Surrogate-model predictions

YNbO4(010)/K2Pt(110) interface by estimated r2SCAN+rVV10 → W_sep 0.73 J m⁻²
tetragonal BaTiO3(110)/BaO(100) interface by estimated r2SCAN+rVV10 → W_sep 0.5 J m⁻²
AgMg(110) on Ta-ended Ta2N(10−11) (ε-Fe2N structure) by estimated r2SCAN+rVV10 (remark: this method has passed no lab check, and failed one on pairs that react) → W_sep 2.95 J m⁻²
Ta3B2(110)/TaP(001) interface by estimated r2SCAN+rVV10 → W_sep 5.55 J m⁻²
Pm-3m NdZn(100) on I4/mcm BaTe2(100) by estimated r2SCAN+rVV10 (remark: this method failed a lab check: work of separation) → W_sep 1.83 J m⁻²
Ni(111)–LiCl(001) interface by estimated r2SCAN+rVV10 (remark: this method failed a lab check: a work of adhesion's change between two substrates) → W_sep 0.5 J m⁻²
Ni3Ge(111)/SnSe2(0001) interface by estimated r2SCAN+rVV10 (remark: this method failed a lab check: work of separation) → W_sep 1.47 J m⁻²
KNdS2(0001)/KLaTe2(0001) interface by estimated r2SCAN+rVV10 → W_sep 0.77 J m⁻²
PrB6(111)/WC(10-11) interface by estimated r2SCAN+rVV10 → W_sep 3.1 J m⁻²
RbSmO2(10-14)/GaAs(111)A interface by estimated r2SCAN+rVV10 → W_sep 0.87 J m⁻²
Pt2Ge3(100)/CaI2(0001) interface by estimated r2SCAN+rVV10 (remark: this method failed a lab check: work of separation) → W_sep 0.29 J m⁻²
Al(100)/Ti3Al(20-21) interface by estimated r2SCAN+rVV10 → W_sep 3.62 J m⁻²
Ni3Sn4(001)/Cr(110) interface by estimated r2SCAN+rVV10 → W_sep 3.26 J m⁻²
CuAu(101)–LaInO3(010) interface by estimated r2SCAN+rVV10 (remark: this method failed a lab check: a work of adhesion's change between two substrates) → W_sep 1.67 J m⁻²
BaAg2(011)/RuO2(110) interface by estimated r2SCAN+rVV10 → W_sep 1.97 J m⁻²
P4/mmm CuAu(110) on P63/mcm Zr5Ge3(0001) by estimated r2SCAN+rVV10 → W_sep 3.28 J m⁻²
BaSnF6(11-20)/CsGeI3(11-20) interface by estimated r2SCAN+rVV10 → W_sep 0.19 J m⁻²
Sn(110)/Ti2InN(0001) interface by estimated r2SCAN+rVV10 → W_sep 3.24 J m⁻²
Fddd TiGe2(111) on Immm V3B4(001) by estimated r2SCAN+rVV10 → W_sep 3.73 J m⁻²
P-421c Pd4Se(100) on C2/m CuAl(001) by estimated r2SCAN+rVV10 → W_sep 4.2 J m⁻²
ZrW2(110)/Bi2Se3O10(100) interface by estimated r2SCAN+rVV10 (remark: this method failed a lab check: work of separation) → W_sep 4.69 J m⁻²
CoAl(100)/Au(111) interface by estimated r2SCAN+rVV10 → W_sep 3.36 J m⁻²
Fm-3m YP(100) on Pnma NdScO3(001) by estimated r2SCAN+rVV10 (remark: this method failed a lab check: work of separation) → W_sep 1.16 J m⁻²
P63/mmc PtSb(10-10) on Pm-3m CoAl(110) by estimated r2SCAN+rVV10 → W_sep 2.59 J m⁻²